Values estimated by a neural network for known or invented materials (not first-principles results):

Within ML-DFT (r2SCAN), Cu3VSe2O2(110) [No. 35] is found to have an E_vac − E_VBM of 4.77 eV. Within ML-r²SCAN+rVV10, the (10-14) surface of CaCdS2 [R-3m] is found to have an E_vac − E_VBM of 5.23 eV. Within ML-r²SCAN+rVV10, Tl2Bi2PdSe2S8(100) [No. 15] is found to have an E_vac − E_VBM of 5.11 eV. Sr2PF(0001) [No. 166] was studied in ML-DFT (r2SCAN), where its E_vac − E_VBM equals 2.97 eV. Within ML-DFT (r2SCAN), BeGeN2(120) [No. 26] is found to have an E_vac − E_VBM of 5.99 eV. Within ML-DFT (r2SCAN), a (021)-oriented surface of yttrium oxyborate (Y3BO6) [No. 62] is found to have an E_vac − E_VBM of 5.95 eV. The (001) surface of K3SbTe [P-1] was studied in ML-r²SCAN+rVV10, where its E_vac − E_VBM equals 2.64 eV. Within ML-r²SCAN+rVV10, the (010) surface of K3(SH)S [P21/c] is found to have an E_vac − E_VBM of 2.98 eV. The (001) surface of SrV(BO3)2 [P-1] was studied in ML-r²SCAN+U, where its E_vac − E_VBM equals 3.47 eV. CsAlRhRuO6(001) [No. 20] was studied in ML-r²SCAN+rVV10, where its E_vac − E_VBM equals 2.87 eV. MoAs2O5(001) [No. 4] was studied in ML-DFT (r2SCAN), where its E_vac − E_VBM equals 5.18 eV. Within ML-r²SCAN+rVV10, YBTe2Se(001) [No. 86] is found to have an E_vac − E_VBM of 5.54 eV.